# Approximate values from a learned model for materials that may not exist

When the (0 2 1) facet of LiGe2 (Cmcm) is calculated with ML-r2SCAN, the work function φ is 4.1 eV. When PbZr0.25Sn0.75O3/AgNbO3 on SrSnO3(001) is calculated with an ML model of a dielectric-dependent hybrid + spin-orbit coupling (remark: this method failed a lab check), the valence-band offset (PbZr0.25Sn0.75O3 minus AgNbO3) is -0.2 eV. When In0.25Ga0.75As0.6875Sb0.3125/In0.1875Al0.5Ga0.3125As on InAs0.5P0.5(001) is calculated with ML-HSE06 + spin-orbit coupling (remark: this method failed a lab check), the conduction-band offset (In0.1875Al0.5Ga0.3125As minus In0.25Ga0.75As0.6875Sb0.3125) is 0.4 eV. We ran ML-r2SCAN+rVV10 on Cs2ZnGeTe2S2 (Fmm2) and found that its enthalpy of formation is -0.9 eV atom⁻¹. We ran ML-HSE06 on the (001) surface of ZrTi4MoO13 (C2/m) (from the bulk band edges) and found that its ionization potential is 8.5 eV. We ran ML-r2SCAN+rVV10 on the (1 0 0) facet of Lu2O3 (Pna21) and found that its ionization potential is 5.1 eV. When K7Na7Ho7Hf3Sb7O40 (P1) is calculated with ML-r2SCAN, the optical dielectric constant is 3.5. We ran ML-r2SCAN+rVV10 on the (0 1 0) facet of Si14Se24 (C2/m) and found that its γ_surf is 0.2 J/m2.